Estimates from a network trained on simulations for materials that may not exist

Si11As7 in P2/m, monoclinic, selenium atom occupying an arsenic lattice site by ML-r2SCAN with HSE06 band edges (remark: further charges may be stable) => (+1/0) thermodynamic transition level above the valence band edge 1.29 eV
TiSc2Na3Te6 in C2/m, monoclinic, iodine atom occupying a tellurium lattice site by ML-r2SCAN+rVV10 with HSE06 band edges (remark: further charges may be stable) => (+1/0) thermodynamic transition level above the valence band edge 1.19 eV
ordered Mg0.2Zn0.8S in R3m, rhombohedral, antisite sulfur on the zinc sublattice by ML-r2SCAN with HSE06 band edges (remark: further charges may be stable) => (+1/0) thermodynamic transition level above the valence band edge 0.70 eV
VCr3Mg2S8 in R-3m, rhombohedral, antisite chromium on the magnesium sublattice by ML-r2SCAN+rVV10 with HSE06 band edges (remark: further charges may be stable) => (+1/0) thermodynamic transition level above the valence band edge 1.17 eV